| formula | theory | remark | unrelaxed W_ad [J m-2] |
|---|---|---|---|
| crystalline Cr₃Os electrode on a-SiO₂ | ML-DFT-r2SCAN | a learned potential made the glass | 1.8 |
| Pt₃Lu electrode on a-Al₂O₃ | ML-DFT-r2SCAN | a learned potential made the glass | 1.8 |